Machine-learning estimates, not calculations

formula  space group  system  method  remark  result
La2O3  -  interstitial Pd atom carrying total charge +2, hexagonal  ML-r2SCAN  -  diffusion barrier 1.5 eV
wurtzite GaN  -  one Y atom in place of a host Ga atom next to Na at an interstitial site  estimated HSE06  -  binding energy (positive if they attract) (Y_Ga(0) + Na_i(+1) → Y_Ga–Na_i(+1)) 0.12 eV
HfO2  Pca21  complex of substitutional Li on the Hf sublattice and a Ti atom occupying a Hf site  ML-estimated HSE06  shallow levels aren't counted  0/-1 level, VBM-referenced 1.12 eV
Al2O3  R-3c  interstitially diffusing Bi in the +3 charge state, corundum  ML-r2SCAN  -  migration enthalpy 3.19 eV
wurtzite BeO  -  complex of substitutional Y on the Be site and Te on the O sublattice at nearest-neighbour separation  ML-HSE06  shallow levels aren't counted  thermodynamic charge transition level (+1/-1) from the valence band 7.55 eV
C  -  Mg on C moving with a neighbouring V_C, q = -3, diamond-cubic  ML-estimated r2SCAN  -  migration enthalpy 7.08 eV
tetragonal SrTiO3  -  Be_Sr substitutional defect and a single Zr atom replacing Ti on neighbouring sites  estimated HSE06  -  binding energy with the Fermi level at mid-gap 0.05 eV
beta-Ga2O3  C2/m  Zn_Ga substitutional defect with the Mo-on-Ga substitution as its nearest neighbour  estimated HSE06  -  binding energy (positive if they attract) (Mo_Ga(+3) + Zn_Ga(-1) → Mo_Ga–Zn_Ga(+2)) 1.31 eV
3C-SiC  -  C on the Si sublattice paired with a single Ga atom replacing Si at nearest-neighbour distance  ML-HSE06  -  binding energy at E_F = the conduction band's bottom 0.01 eV
rutile GeO2  -  Cr_int(0)  ML-r2SCAN  -  long-range migration barrier 1.12 eV
diamond cubic Si  Fd-3m  interstitial K atom in the first coordination shell of an empty Si lattice site  estimated HSE06  -  stabilization energy of the pair in v_Si(0) + K_i(+1) → v_Si–K_i(+1) 0.75 eV
zinc-blende GaSb  F-43m  nearest-neighbour pair of F substituting for Sb and an interstitial N atom  surrogate HSE06  -  E_B (neutral) 1.7 eV